Surrogate-model predictions

ML-r²SCAN+rVV10 run on fcc Pt(111)/chalcopyrite CuAlTe₂(110) stack (remark: this method failed a lab check: work of separation) finished: work of separation = 2.18 J/m²
ML-r²SCAN+rVV10 run on hexagonal ScB₂(11-20)/trigonal B₂O₃(01-11) stack (remark: this method failed a lab check: work of separation) finished: work of separation = 1.58 J/m²
ML-r²SCAN+rVV10 run on Cmcm ZrSi(001) on P63mc GaN(11-20) (remark: this method failed a lab check: work of separation) finished: work of separation = 2.08 J/m²
ML-r²SCAN+rVV10 run on cubic Cu₃Au(100)/fcc Rh(110) stack finished: work of separation = 4.33 J/m²